Estimates, from a fitted model

Columns: ML-estimated lattice constant a [Å]; ML-estimated formation enthalpy [eV atom⁻¹]; ML-estimated shear modulus [GPa]; ML-estimated thermal conductivity [W/(m K)]; ML-estimated bulk modulus [GPa]
Ia-3d Ba3Al2Ge3O12 = 11.44 -2.88 63 3.4 120
R-3m Ba0.47Sr1.53C2O6 = 6.57 -2.54 29.0 1.1 60
P4/mmm HoCoGe5 = 4.417 -0.39 45.1 15 98
P41212 Nd2B5F21 = 7.77 -3.48 17.4 2.3 29.5
Fd-3m KCr0.7Sn1.3S4 = 10.71 -0.87 18.0 1.1 36.1
R3 MnNb0.3As3H4P0.7S6 = 10.75 -0.32 10.0 1.7 19.0
P-421c C4I4Li8Zr = 8.69 -0.64 14.0 1.6 23.3
I4/mcm Ir5Si3 = 5.989 -0.57 105 13 275
I41/acd Ag8BRh4 = 8.49 0.08 47.4 42 147
I41/a Eu0.8Sr0.2TeO4 = 8.06 -2.23 46.5 2.9 109
P-421m Ta3GeO = 6.146 -1.01 96 11 236
I4/mmm Cs3YbF6 = 8.01 -3.50 14.9 1.2 29.2
R3m K3Pr6ClO10 = 7.68 -3.20 34.9 1.3 80
P-31m SCr2O6 = 5.363 -1.93 65 7.2 104
Pn-3 ErFe3ScAg3O12 = 7.45 -1.76 60 2.5 171
R-3m Ba2HO0.08N0.92 = 5.750 -0.76 17.9 1.2 33.4